AlNb2N3 (P63/mmc) by ML-r2SCAN meta-GGA (remark: probably metallic, and in good metals electrons carry most of the heat) => minimum lattice contribution to the thermal conductivity 2.46 W/(m·K)
Sr$_6$La$_2$ScTi$_2$Pd$_4$ (Cm, #8) by ML-r2SCAN meta-GGA (remark: probably metallic, and in good metals electrons carry most of the heat) => minimum lattice contribution to the thermal conductivity 0.334 W/(m·K)
Ga$_2$OsPd$_2$Ru$_3$ (P6$_3$/mcm, #193) by ML-r2SCAN meta-GGA (remark: probably metallic, and in good metals electrons carry most of the heat) => minimum lattice contribution to the thermal conductivity 1.00 W/(m·K)
TiNiSn (P-62m) by ML-r2SCAN meta-GGA (remark: probably metallic, and in good metals electrons carry most of the heat) => minimum lattice contribution to the thermal conductivity 0.93 W/(m·K)
Sr$_2$PbO$_4$ (Pbam, #55) by ML-r2SCAN meta-GGA => minimum lattice contribution to the thermal conductivity 0.93 W/(m·K)
TbCd (Pm-3m) by ML-r2SCAN meta-GGA (remark: probably metallic, and in good metals electrons carry most of the heat) => minimum lattice contribution to the thermal conductivity 0.435 W/(m·K)
Al9Cd2Sb3Te16O46 (P21/c) by ML-r2SCAN meta-GGA => minimum lattice contribution to the thermal conductivity 0.94 W/(m·K)
Sc$_4$P$_3$Se (Cmmm, #65) by ML-r2SCAN+rVV10 (remark: probably metallic, and in good metals electrons carry most of the heat) => minimum lattice contribution to the thermal conductivity 1.22 W/(m·K)